Output of a DFT surrogate for known or invented materials (not simulated directly).

Formula  Symmetry  Functional  Hole mass [m_e]
triclinic AgPaCa2Li2O6  P1  ML-r2SCAN  3.4
orthorhombic CoAgCaF6  Pmmm  ML-r2SCAN+U+rVV10  7.1
tetragonal AcKP4O12  P4/n  ML-r2SCAN  9.4
rhombohedral IrAsSe  R-3  ML-r2SCAN+rVV10  0.50
Ca5(AsO4)3(OH)  I4/mcm  ML-r2SCAN  7.7
trigonal SrBF5  P-31m  ML-r2SCAN  8.6
monoclinic P12H10O4N2  C2/m  ML-r2SCAN+rVV10  1.89
orthorhombic Nb2PrCsO7  Imma  ML-r2SCAN  3.5